Values estimated by a neural network for materials that may not exist (not first-principles results).

Ge$_3$SbN$_3$S$_3$ [P6$_3$], (10$\bar{1}$0) slab by ML-r²SCAN+rVV10 => ionization energy 5.80 eV
CdZnTe$_2$ [I$\bar{4}$2d], (110) slab by ML-r²SCAN+rVV10 => ionization energy 5.50 eV
C6H12N2O7Te [P-1], (010) surface by ML-r²SCAN => ionization energy 6.27 eV
HgGa2GeN4 [Pmn21], (110) surface by ML-r²SCAN => ionization energy 5.64 eV